Neural-network predictions for real and hypothetical materials (not simulated directly)

We ran ML-r2SCAN on PuTh3H4N4 (space group No. 2) and found that its hole mass is 3.7 mₑ.
We ran ML-r2SCAN on LiScSeO (space group No. 160) and found that its hole mass is 0.68 mₑ.
We ran ML-r2SCAN+U on Li2NiHfO4 (space group No. 119) and found that its hole mass is 1.33 mₑ.
We ran ML-r2SCAN on Cu4HfO4 (space group P2/c) and found that its hole mass is 3.5 mₑ.
We ran ML-r2SCAN+rVV10 on FrCsGe2H6 (space group Pmn21) and found that its hole mass is 0.86 mₑ.
We ran ML-r2SCAN on AuTaO4 (space group No. 65) and found that its hole mass is 1.61 mₑ.
When Ba2AuF6 (space group No. 64) is calculated with ML-r2SCAN, the hole mass is 12.8 mₑ.
We ran ML-r2SCAN+rVV10 on NaSi2As3 (space group P42/nmc) and found that its hole mass is 0.63 mₑ.
We ran ML-r2SCAN on Li2(SbO3)Cl (space group No. 62) and found that its hole mass is 3.00 mₑ.
We ran ML-r2SCAN on ScYTi2O7 (space group No. 74) and found that its hole mass is 1.55 mₑ.
When C26H28N4O10 (space group No. 1) is calculated with ML-r2SCAN+rVV10, the hole mass is 8.9 mₑ.
We ran ML-r2SCAN+rVV10 on C14H20Cl2N4O4 (space group No. 2) and found that its hole mass is 7.9 mₑ.